Surrogate-model predictions

Mo3Te4(01-12)/Pb(100) | ML-predicted r²SCAN+rVV10 | work of separation: 0.55 J m-2
LiPd(10-11)/Cu6Sn5(001) | ML-predicted r²SCAN+rVV10 | work of separation: 2.22 J m-2
Ti2O3(0001)/rhombohedral Ga2O3(0001) | ML-predicted r²SCAN+rVV10 (remark: this method failed a lab check: work of separation) | work of separation: 3.42 J m-2
TaTe2(20-1)/Co2MnSn(111) | ML-predicted r²SCAN+rVV10 | work of separation: 1.82 J m-2
Sr2Ru3O10(10-1)/V3Sb(100) | ML-predicted r²SCAN+rVV10 | work of separation: 4.97 J m-2
Pm-3m TiTc(100) on I41/amd Zr9S2(001) | ML-predicted r²SCAN+rVV10 | work of separation: 5.49 J m-2
Ag2BaS2(0001)/SrCuAs(11-20) | ML-predicted r²SCAN+rVV10 | work of separation: 1.26 J m-2
ThSe2(001)/MgBr2(0001) | ML-predicted r²SCAN+rVV10 | work of separation: 0.26 J m-2